Rough figures, taken from calculations and perturbed at random

1. ZnTe, zirconium hopping between interstitial positions, q=+1, unpaired electrons: 3: approximate HSE06 hybrid DFT (remark: The search reached its limit of time before it had tried every likely hop, so a lower path is likelier than usual; If the spin changes on the way, to 1 unpaired electrons, the barrier in r2SCAN could be as low as 1.38 eV) 3D migration energy barrier E_m 2.3 eV
2. SiGe (F-43m, no. 216), iron hopping between interstitial positions, ordered zinc-blende, q=0, unpaired electrons: 2: approximate r2SCAN meta-GGA (remark: The search reached its limit of time before it had tried every likely hop, so a lower path is likelier than usual) 3D migration energy barrier E_m 0.29 eV
3. CdTe, phosphorus hopping between interstitial positions, q=-1: approximate r2SCAN meta-GGA (remark: In r2SCAN, at the highest saddle, a mostly filled level lies 0.28 eV above the host's conduction edge, so with that method's gap the defect may not hold this charge there) 3D migration energy barrier E_m 0.42 eV